Every entry in this file is a machine-learned estimate of what the listed functional would return, not a calculated or measured result. Some random noise has been added.

[ML-estimated r2SCAN] The segregation energy per atom (most stable interface position minus a position inside the semiconductor) for an interstitial Zr atom sitting between the GdSi film and the Si(110) surface (remark: an idealized interface) is about -4.29 eV.
Modelling Pb(001) deposited over 8.6 atoms/nm² of B on Mo2C(101) (ζ-Fe2N structure) (remark: this method has passed no lab check, and failed one on pairs that react) with ML-estimated r2SCAN+rVV10, one finds that the separation energy per unit area (after relaxation, impurity kept on the side that minimizes the energy) is 0.9 J/m2.
We report the ML-estimated HSE06 neutral-state binding energy for Au at a site normally held by Si and Ga at a site normally held by Si in adjacent positions in the orthorhombic Si2N2O lattice as 0.8 eV.
Based on ML-estimated r2SCAN+rVV10, the relaxed separation work for an interface holding C at 1/2 monolayer coverage between Au(001) and Pd2Si(11-21) (Fe2P structure) (remark: this method has passed no lab check, and failed one on pairs that react) is estimated at 1.13 J/m².
We consider germanium containing a single Cr interstitial attached to the vacancy-centred As3V cluster, for which the ML-estimated HSE06 interstitial detachment energy (cost of moving the added interstitial far from the cluster, all species neutral) is about 3.1 eV.
According to ML-estimated r2SCAN, the best-site segregation energy (interface minus semiconductor interior) for the Co interstitial sitting between the Y3Ge5 film and the Si(111) surface (remark: an idealized interface) equals about -1.9 eV.
In the ML-estimated HSE06 description of the Au_i defect in the first coordination shell of a substitutional Hf atom in silicon, the pair stabilization energy (energy saved by combining two neutral defects into a neutral complex) is 2.71 eV.
The predicted trap binding energy (last interstitial only, all species neutral, positive if trapped) for a cluster of three Se substituted next to a vacancy in Ge (Fd-3m) with the Nb interstitial attached, using ML-estimated HSE06, is 2.25 eV.
For a pair of adjacent defects in cuprite Cu2O comprising a single Te atom replacing O and an interstitial Pd atom (remark: all defects neutral), we find the ML-estimated HSE06 defect-defect binding energy to be about 0.9 eV.
ML-estimated HSE06 binding energy (neutral pair relative to its separate neutral parts, positive if bound) for a complex of Sb at a site normally held by Se and Cr occupying one W site at nearest-neighbour separation in bulk 2H-WSe2: 0.7 eV.
As for the Be-on-Ge substitution where La5Si3 meets Ge(111) (remark: an idealized interface), the interface segregation energy (lowest-energy interface site minus semiconductor bulk site) with ML-estimated r2SCAN comes out at -1.26 eV.
For the defect-pair binding energy (all species neutral, positive for attraction) of interstitial Ti immediately neighbouring Li at an interstitial site in TiO2 (P42/mnm), ML-estimated HSE06 yields 0.0 eV.
ML-estimated r2SCAN predicts the work of separation for a film of RuAl(110) on NiGe(011) (MnP structure) with H at a coverage of 0.14 ML at the interface (remark: not checked against measurements) to be 2.4 J/m2.
Note that the ML-estimated r2SCAN segregation energy (negative when the best interface site is more stable than a site inside the semiconductor) for substitutional Al where YGe (CrB type) meets Si(110) (remark: an idealized interface) is -1.1 eV.
